A fitted model's guesses for known or invented materials

ferrous sulfite (space group P-3m1, #164) was studied in ML-r2SCAN+U (remark: without LO-TO splitting), where its highest zone-center phonon frequency equals 1028 cm-1. CrPt3Cu2 (space group Cmmm) was studied in ML-DFT (r2SCAN) (remark: without LO-TO splitting), where its highest zone-center phonon frequency equals 261 cm-1. Within ML-r2SCAN+rVV10, Ca3TlSe4Br (space group I4/mcm, #140) (remark: without LO-TO splitting) is found to have a highest zone-center phonon frequency of 252 cm-1. NbGa2Bi2O10 (niobium gallium bismuth oxide) (space group Cm, #8) was studied in ML-r2SCAN+rVV10 (remark: without LO-TO splitting), where its highest zone-center phonon frequency equals 781 cm-1. Within ML-r2SCAN+rVV10, Na2Sn2Se3 (space group P21/c) (remark: without LO-TO splitting) is found to have a highest zone-center phonon frequency of 227 cm-1. BaSnGe3O9 (space group P-6c2) was studied in ML-DFT (r2SCAN) (remark: without LO-TO splitting), where its highest zone-center phonon frequency equals 917 cm-1. Within ML-DFT (r2SCAN), Sc3Cu3Sb4 (scandium copper antimonide) (space group I-43d, #220) (remark: without LO-TO splitting) is found to have a highest zone-center phonon frequency of 241 cm-1. Within ML-DFT (r2SCAN), NiPtO2 (nickel platinum oxide) (space group Pmna, #53) (remark: without LO-TO splitting) is found to have a highest zone-center phonon frequency of 665 cm-1. Within ML-r2SCANh, SrTa2O4 (strontium tantalum oxide) (space group P2/m, #10) (remark: without LO-TO splitting) is found to have a highest zone-center phonon frequency of 667 cm-1. Fr3CoCl5 (francium cobalt chloride) (space group I4/mcm, #140) was studied in ML-r2SCAN+U+rVV10 (remark: without LO-TO splitting), where its highest zone-center phonon frequency equals 322 cm-1. Mg4SiGe3SeO15 (space group P1, #1) was studied in ML-DFT (r2SCAN) (remark: without LO-TO splitting), where its highest zone-center phonon frequency equals 942 cm-1. Ba3Mg4FeW2N10 (space group C2, #5) was studied in ML-r2SCANh (remark: without LO-TO splitting), where its highest zone-center phonon frequency equals 934 cm-1.